Surrogate-model predictions for known or invented materials:

We ran ML-r2SCAN with HSE06 band edges on Bi on Si's site in Ca2Si (Fm-3m) (remark: further charges may be stable) and found that its transition level above valence band (+1/0) is 0.9 eV.
When a cadmium interstitial (Cd_i) in ordered Cd0.75Zn0.25O (Pmn2_1, no. 31) is calculated with ML-r2SCAN with HSE06 band edges (remark: further charges may be stable), the transition level above valence band (+1/0) is 1.3 eV.
When the aluminum vacancy (VAl) in yttrium aluminum oxide (YAl3O6) (C2/c, no. 15) is calculated with ML-r2SCAN with HSE06 band edges (remark: further charges may be stable), the transition level above valence band (+1/0) is 1.0 eV.
We ran ML-DD-RSH-CAM on In on Al's site in Ca3Al2N4 (C2/c) (remark: further charges may be stable) and found that its transition level above valence band (+1/0) is 0.6 eV.
When phosphorus on the sulfur site (PS) in Bi2TeS2 (R3m, no. 160) is calculated with ML-r2SCAN+rVV10 with HSE06 band edges (remark: further charges may be stable), the transition level above valence band (+1/0) is 0.3 eV.
When a tellurium-on-cesium antisite (TeCs) in Cs10Si4Te3 (P1, no. 1) is calculated with ML-HSE06 (remark: further charges may be stable), the transition level above valence band (+1/0) is 0.6 eV.
When Se on N's site in Sr(NH3)2Br2 (C2/m) is calculated with ML-HSE06 (remark: further charges may be stable), the transition level above valence band (+1/0) is 3.2 eV.
When the aluminum vacancy (VAl) in Sr7CaAl4Sb4O24 (C2/m, no. 12) is calculated with ML-HSE06 (remark: further charges may be stable), the transition level above valence band (+1/0) is 0.8 eV.
We ran ML-HSE06 on europium on the magnesium site (EuMg) in cesium magnesium hydride (Cs4Mg3H10) (Cmce, no. 64) (remark: further charges may be stable) and found that its transition level above valence band (+1/0) is 1.8 eV.
We ran ML-r2SCAN with HSE06 band edges on Pm on Ca's site in CaZrV2O8 (I-4m2) (remark: further charges may be stable; 4f levels left out) and found that its transition level above valence band (+1/0) is 3.5 eV.
We ran ML-r2SCAN with HSE06 band edges on zirconium on the lanthanum site (ZrLa) in lanthanum molybdenum oxide (La6MoO12) (R-3, no. 148) (remark: further charges may be stable) and found that its transition level above valence band (+1/0) is 2.7 eV.
We ran ML-DD-RSH-CAM on a beryllium interstitial (Be_i) in zinc beryllium oxide (ZnBe4O5) (P2_1, no. 4) (remark: further charges may be stable) and found that its transition level above valence band (+1/0) is 6.7 eV.